{"formula": "Al0.75Ga0.25As0.25Sb0.75/Ga0.4375In0.5625As heterostructure, strained to InP (001)", "xc": "ML-HSE06 + SOC", "remark": "this method failed a lab check", "Ev(Al0.75Ga0.25As0.25Sb0.75) - Ev(In0.5625Ga0.4375As) [eV]": 0.3}
{"formula": "Al0.875In0.125As/Ga0.5625Al0.4375As heterostructure, strained to AlP0.625Sb0.375 (110)", "xc": "ML-HSE06 + SOC", "remark": "this method failed a lab check", "Ec(Al0.4375Ga0.5625As) - Ec(In0.125Al0.875As) [eV]": 0.0}
{"formula": "RuAl(110) on MgF2(100) (rutile structure)", "xc": "ML-r2SCAN+rVV10 with HSE06 band edges", "electron injection barrier [eV]": 2.8}
{"formula": "Mn6Cr6Ge5", "sg": "R-3m", "case": "(0001) facet", "xc": "ML-r²SCAN", "surface formation energy [J/m2]": 1.3}
{"formula": "NaBa2La2AsS4", "sg": "C2/m", "xc": "ML-r²SCAN", "bulk elastic modulus [GPa]": 48}
{"formula": "amorphous 38.4ZrO2–37.2HfO2–16.3La2O3–8.1SiO2 (mol%)", "xc": "ML-r2SCAN+rVV10", "remark": "a learned potential made the glass", "formation energy per atom [eV per atom]": -3.7}
{"formula": "amorphous Ge18Sb5Se68Te9", "xc": "ML-r2SCAN+rVV10", "remark": "a learned potential made the glass", "formation energy per atom [eV per atom]": -0.1}
{"formula": "hexagonal Ti(10-10) deposited on hcp Lu(0001)", "xc": "ML-r2SCAN+rVV10", "remark": "this method failed a lab check", "ideal work of separation [J/m2]": 3.3}
{"formula": "amorphous Si51Ti27B22 oxide", "xc": "ML-r2SCAN+rVV10", "remark": "a learned potential made the glass", "mass density ρm [g/cc]": 2.5}
{"formula": "CdTe(001) with a MgIr2 overlayer", "xc": "ML-r2SCAN with HSE06 band edges", "remark": "this method failed a lab check", "electron injection barrier [eV]": 0.3}
{"formula": "tetragonal Hf2Ge(101) deposited on post-perovskite CaPtO3(011), fit 2", "xc": "ML-r2SCAN+rVV10", "remark": "this method failed a lab check", "ideal work of separation [J/m2]": 4.8}
{"formula": "Ir(001) bonded to N-ended Ta2N(11−21)", "xc": "ML-r2SCAN+rVV10", "remark": "this method failed a lab check", "ideal work of separation [J/m2]": 4.0}
{"formula": "Y(0001) on InTaO4(010) (wolframite structure)", "xc": "ML-r2SCAN+rVV10", "remark": "this method failed a lab check", "ideal work of separation [J/m2]": 3.3}
{"formula": "HfSnO4", "sg": "P-1", "case": "oxygen vacancy diffusion, ion charge: -2, path: the easiest", "xc": "ML-r2SCAN on a learned potential's paths", "migration barrier Em [eV]": 0.9}
{"formula": "Si5Re2O12", "sg": "C2/m", "case": "(201) surface, from the bulk band edges", "xc": "ML-r²SCAN", "VBM depth below vacuum [eV]": 5.8}
{"formula": "amorphous 62.6La2O3–37.4TiO2 (mol%)", "xc": "ML-r2SCAN+rVV10", "remark": "a learned potential made the glass", "formation energy per atom [eV per atom]": -3.7}
{"formula": "CaSc4Rh5", "sg": "P4/mmm", "xc": "ML-r²SCAN", "estimated band gap [eV]": 0.0}
{"formula": "Fm-3m LaMg3(100) on P-4m2 Ga2AsP(100) [zincblende (110)]", "xc": "ML-r2SCAN+rVV10 with HSE06 band edges", "remark": "this method failed a lab check", "electron injection barrier [eV]": 1.0}
{"formula": "As", "sg": "Cmce", "case": "dilute Ti solute", "xc": "ML-r2SCAN+rVV10", "impurity solution energy relative to its pure element [eV]": -0.6}
{"formula": "Zr6Zn7Al13", "sg": "Cmmm", "case": "(010) surface", "xc": "ML-r²SCAN", "r2SCAN-calculated hydrogen adsorption energy ΔE_H [eV]": -0.4}
{"formula": "Y8Mn3Bi3B3C2", "sg": "P4/nmm", "xc": "ML-r2SCAN+rVV10", "shear modulus [GPa]": 58}
{"formula": "cubic Ge(111) on a hexagonal AlN(10-10) substrate", "xc": "ML-r2SCAN+rVV10 with HSE06 band edges", "Ev(Ge) - Ev(AlN) [eV]": 3.0}
{"formula": "amorphous Zr44Li33Si23 oxide", "xc": "ML-r²SCAN", "remark": "a learned potential made the glass", "formation energy per atom [eV per atom]": -3.1}
{"formula": "Li6DyBe12P11", "sg": "I4/mcm", "case": "Pr_{Li}", "xc": "ML-r2SCAN with HSE06 band edges", "remark": "further charges may be stable; 4f levels left out", "ε(0/-1) − Ev [eV]": 1.5}
{"formula": "Ta6OsPt", "sg": "Pm-3", "xc": "ML-r²SCAN", "bulk elastic modulus [GPa]": 256}
{"formula": "amorphous Ho0.6Al0.4O1.5 on SiGe", "xc": "ML-r2SCAN with hybrid band edges", "remark": "a learned potential made the glass; this method failed a lab check; 4f levels left out", "conduction-band offset ΔEc (Ho0.6Al0.4O1.5 minus SiGe) [eV]": 2.2}
{"formula": "Ti2FeIr", "sg": "Fm-3m", "xc": "ML-r²SCAN", "plasma energy ħω_p [eV]": 4.1}
{"formula": "CoIr2S5", "sg": "P63/mmc", "xc": "ML-r2SCAN+rVV10", "remark": "without LO-TO splitting", "highest phonon wavenumber at q = 0 (without LO–TO splitting) [cm⁻¹]": 415}
{"formula": "IrS2", "sg": "Pnma", "case": "N on S's site, in the growth that favours it most", "xc": "ML-r2SCAN with HSE06 band edges", "remark": "further charges may be stable", "ΔHf (EF = E_VBM + Eg/2) [eV]": 2.9}
{"formula": "amorphous Si16Sb49Te35", "xc": "ML-r2SCAN+rVV10", "remark": "a learned potential made the glass", "mass density ρm [g/cc]": 5.4}
{"formula": "Ga0.1875Al0.8125P/Cd0.3125Zn0.6875S heterostructure, strained to GaAs (001)", "xc": "ML-HSE06 + SOC", "remark": "this method failed a lab check", "Ev(Al0.8125Ga0.1875P) - Ev(Zn0.6875Cd0.3125S) [eV]": 0.7}
{"formula": "amorphous 58.2TiO2–23.4Sc2O3–18.4Ta2O5 (mol%)", "xc": "ML-r2SCAN+rVV10", "remark": "a learned potential made the glass", "formation energy per atom [eV per atom]": -3.4}